ML estimates for possibly hypothetical materials (not calculations):

[ML-r2SCAN+rVV10] C12H16Cl4Cu4 in #2: hole mass = 7.6 m_e
[ML-r2SCAN] Na2CuF4 in P21/c: hole mass = 23.4 m_e
[ML-r2SCAN+rVV10] B5Pd3I3F18 in #19: hole mass = 6.4 m_e
[ML-r2SCAN] Rb4RuO5 in #5: hole mass = 22.2 m_e
[ML-r2SCAN] Tl2Li2UTe4 in C2/m: hole mass = 1.80 m_e
[ML-r2SCAN+rVV10] Ca2Ge2SbCl5 in #12: hole mass = 0.299 m_e
[ML-r2SCAN+U] K3MgO3 in Cc: hole mass = 11.1 m_e
[ML-r2SCAN+rVV10, averaged at 300 K] Be2Sn2As3P in C2: mean hole mass = 0.324 mₑ
[ML-r2SCAN+rVV10] Cs3Rb2In2AgSbAs3 in #2: hole mass = 1.69 m_e
[ML-r2SCAN+U] Ba2CrNbO6 in #225: hole mass = 3.3 m_e
[ML-r2SCAN] SrCaLa4Nd4Bi4O20 in #46: hole mass = 1.39 m_e
[ML-r2SCAN] lithium antimonide in #194: hole mass = 0.56 m_e
[ML-r2SCAN] Li6Ce2O7 in #29: hole mass = 3.7 m_e
[ML-r2SCAN] BaSr2Ge2O7 in Pmn21: hole mass = 6.7 m_e
[ML-r2SCAN] Ca6GaN5 in #193: hole mass = 3.4 m_e
[ML-r2SCAN+rVV10] Y2TiZn3CuS8 in P21: hole mass = 7.1 m_e